Learned estimates of DFT results for possibly hypothetical materials:

ML-r2SCAN predicts that AlNdCa<sub>2</sub>O<sub>5</sub> [P2<sub>1</sub>] has a largest effective transverse piezoelectric coefficient of a clamped film of 0.94 C m⁻².